Estimates, from a fitted model

# ML-estimated band-gap energy [electronvolts]; ML-estimated thermal conductivity [W/(m K)]; ML-estimated bulk modulus [GPa]; ML-estimated formation enthalpy [eV/atom]; ML-estimated shear modulus G [GPa]
Sn0.37Zn0.63Se = 1.6, 1.45, 35, -0.60, 20.2
Tb2O2Se0.4S0.6 = 3.7, 4.89, 120, -3.58, 64
GaCuO = 1.9, 10.2, 90, -1.05, 37.1
InAs0.75P0.25 = 0.59, 12.4, 61, -0.31, 30.2
HfS1.8Te0.2 = 1.1, 3.51, 39, -1.68, 25.7
Te0.05La0.95Cd3P3 = 0.76, 2.23, 60, -0.61, 30.6
BaNaAlS2.76Se0.24 = 3.7, 0.93, 37, -1.82, 19.7
ScAg0.8Pt0.2P2Te6 = 0.68, 1.46, 28, -0.40, 14.1
LiAsCuO4 = 3.0, 3.80, 71, -1.57, 41.3
Ta4NiO11 = 3.7, 3.39, 210, -2.88, 93
KGaS2 = 3.7, 2.77, 31, -1.26, 14.3
La2Ni2Se2O3 = 0.9, 2.66, 80, -2.20, 42.0
K3NaSn3S8 = 2.7, 0.97, 20, -0.96, 11.1
HoCdTe2Cl (P21/m) = 1.8, 0.86, 32, -1.33, 15.4
K9Bi13O24 = 2.7, 1.77, 30, -1.44, 17.5
Ag0.01Ca0.99F2 = 9.2, 8.4, 80, -4.21, 42.5
Sr2YSbO6 = 4.1, 3.14, 140, -3.03, 75
Ge2Sb2Te2S3 = 1.0, 0.71, 37, -0.27, 17.9
ordered Al0.25Ga0.75P = 2.3, 30.0, 90, -0.59, 53
NaIn0.89Co0.11O2 = 2.9, 3.93, 110, -1.86, 55
Si4GeBi6Se16I6 = 1.3, 0.421, 24, -0.39, 12.1
B0.076K0.04Li2.96O4.115Ta = 4.9, 2.05, 90, -2.74, 58
trigonal Cs2HfNaH6 (P-3m1) = 3.8, 1.74, 22, -0.43, 14.8
CaEu2Cu2S6 = 1.3, 1.48, 68, -1.56, 28.3
CuIn(TaSe3)2 = 0.72, 1.17, 48, -0.71, 23.1
Cs3Lu3Zn4Ge2Se14 = 2.2, 0.66, 25, -1.25, 15.3
ZnS0.9Se0.1 = 3.4, 7.9, 76, -1.04, 32.6
orthorhombic Nd4Te3N4 (Amm2) = 0.8, 3.26, 77, -1.41, 35.5
Ge0.28Te0.2Pb0.72Se0.8 = 0.43, 0.482, 41, -0.42, 18.3
V(PS2)2 = 1.4, 3.19, 20, -0.53, 14.3
ScCu(AsSe3)2 = 1.0, 1.37, 32, -0.58, 16.1
GdLiS2 = 3.4, 2.15, 50, -2.07, 30.1